Estimated by a model fitted to DFT

With ML-r2SCAN+rVV10, we obtain for cubic GaN(110) with a cubic SmRh(100) overlayer (remark: this method failed a lab check: work of separation) a work of separation of 2.8 J/m².
Calculations on Im-3m Nb(100) on I41/amd Zr9S2(001) with ML-r2SCAN+rVV10 yield a work of separation of 3.8 J/m².